At the ML-r2SCAN level, Er3Zn3SnGe2 in P-1 (remark: probably metallic, and in good metals electrons carry most of the heat) shows a minimum lattice thermal conductivity of 0.668 W/(m K). According to ML-r2SCAN, Rb3MgF6 in P21/c has a resistivity times mean free path along best axis of 74 ×10⁻¹⁶ Ω m². At the ML-r2SCAN level, SrMg3VIrO10 in Immm shows an interband ε2 (0.5 eV) of 6.5. According to ML-r2SCAN, monoclinic Pd3Ir4In2 in C2/m has an interband ε2 (1.5 eV) of 39.5.